Q: What does ML-r2SCAN give for monoclinic AgZrO3 in C2/c (remark: without LO-TO splitting)?
A: The ω_max(Γ) is 687 cm-1.

Task: estimate the ML-HSE06 result for cubic CdSc2O4 (110) in Fd-3m (from the bulk band edges).
Answer: valence band maximum below the vacuum level 6.35 eV